{"formula": "PuP2O6F2(001)", "sg": "C2/m", "xc": "ML-DFT-r2SCAN", "surface energy σ [J/m^2]": 0.22}
{"formula": "Ta2ZrS4(105)", "sg": "I4/mmm", "xc": "ML-DFT-r2SCAN", "surface energy σ [J/m^2]": 0.73}
{"formula": "Ta8Pt", "sg": "I4/mmm", "case": "(411) surface", "xc": "ML-r2SCAN+rVV10", "surface energy σ [J/m^2]": 3.13}
{"formula": "Zr8O3N(001)", "sg": "C2/m", "xc": "ML-DFT-r2SCAN", "surface energy σ [J/m^2]": 1.74}
{"formula": "FeTiO3", "sg": "Cc", "case": "(22-1) surface", "xc": "ML-r2SCAN+U+rVV10", "surface energy σ [J/m^2]": 1.34}
{"formula": "Co2Zr(110)", "sg": "Fd-3m", "xc": "ML-DFT-r2SCAN", "surface energy σ [J/m^2]": 2.41}
{"formula": "Au7AlTiHf3(001)", "sg": "P4/mmm", "xc": "ML-DFT-r2SCAN", "surface energy σ [J/m^2]": 1.42}
{"formula": "KLi6VO6", "sg": "R-3m", "case": "(10-11) surface", "xc": "ML-DFT-r2SCAN", "surface energy σ [J/m^2]": 0.60}